Estimates for ideal, clean interfaces

## cubic ZrRu(100)/cubic ZnSe(110)
ML-r²SCAN+rVV10 results
remark: this method failed a lab check: work of separation
work of separation: 2.21 J/m²

## L12 HfIr3(111)/fcc Cu(111)
ML-r²SCAN+rVV10 results
work of separation: 3.93 J/m²

## P4/mmm TiAl(110) on P6/mmm ScB2(0001)
ML-r²SCAN+rVV10 results
work of separation: 5.69 J/m²

## trigonal Pr2O2S(01-11)/rhombohedral TlBiS2(01-12)
ML-r²SCAN+rVV10 results
work of separation: 0.75 J/m²

## rock-salt NdSb(100)/cubic BaO(100)
ML-r²SCAN+rVV10 results
remark: this method failed a lab check: work of separation
work of separation: 0.57 J/m²

## rhombohedral PdCoO2(01-12)/PuBr3-type DyCl3(001)
ML-r²SCAN+rVV10 results
remark: this method failed a lab check: work of separation
work of separation: 0.57 J/m²

## hexagonal Mg(0001)/β-W(111)
ML-r²SCAN+rVV10 results
work of separation: 3.08 J/m²

## cubic CoGa(110)/defect chalcopyrite ZnIn2Se4(100)
ML-r²SCAN+rVV10 results
remark: this method failed a lab check: work of separation
work of separation: 0.79 J/m²

## hexagonal CuS(0001)/hexagonal Hf(0001)
ML-r²SCAN+rVV10 results
work of separation: 3.75 J/m²

## tetragonal K2PtCl4(111)/trigonal Pr2O2S(01-11)
ML-r²SCAN+rVV10 results
work of separation: 0.67 J/m²

## orthorhombic HfSi(210)/orthorhombic NiSi(001)
ML-r²SCAN+rVV10 results
work of separation: 3.27 J/m²

## monoclinic ScNbO4(110)/rhombohedral InF3(10-14)
ML-r²SCAN+rVV10 results
work of separation: 2.26 J/m²